# Neural-network predictions for materials that may not exist (not first-principles results)

[ML-r²SCAN+rVV10] CePt₃Si (No. 129): bulk modulus B_0 = 170 GPa
[ML-r²SCAN] Mg₆Zr₂C (No. 166), neutral C vacancy (V_C), C-rich regime: E_form = 1.94 eV